Estimated by a model fitted to DFT

monoclinic HfO2 (P21/c), one W atom in place of a host Hf atom in the first coordination shell of one Ti atom in place of a host Hf atom by ML-HSE06 (remark: shallow levels aren't counted) => location of ε(-1/-2) above the valence band edge 5.08 eV